ML estimates for real and hypothetical materials.

Ag3AsS3(11-20)/KCl(100) heterointerface, lattice match 2 by ML-r2SCAN+rVV10 with HSE06 band edges → valence band lineup (film measured from the substrate) 2.83 eV
SrTiO3(100)/BaSe3(001) heterointerface by ML-r2SCAN+rVV10 with HSE06 band edges → valence band lineup (film measured from the substrate) -0.13 eV
BaF2(110)/Ba4Sb2O(001) heterointerface by ML-r2SCAN+rVV10 with HSE06 band edges → valence band lineup (film measured from the substrate) -6.36 eV
La2SiO5(010)/Bi2OS2(001) heterointerface by ML-r2SCAN+rVV10 with HSE06 band edges → valence band lineup (film measured from the substrate) -1.93 eV
Rb2Te(111)/ZnGeAs2(110) heterointerface, lattice match 2 by ML-r2SCAN+rVV10 with HSE06 band edges → valence band lineup (film measured from the substrate) 0.38 eV
Fm-3m CaSe(100) on F-43m BeS(110) by ML-r2SCAN+rVV10 with HSE06 band edges → valence band lineup (film measured from the substrate) 1.36 eV
KYS2(10-14)/YTaO4(001) heterointerface, lattice match 2 by ML-r2SCAN+rVV10 with HSE06 band edges → valence band lineup (film measured from the substrate) 2.58 eV
Cs2SnCl6(110)/MgTiO3(01-12) heterointerface, lattice match 2 by ML-r2SCAN+rVV10 with HSE06 band edges → valence band lineup (film measured from the substrate) -0.83 eV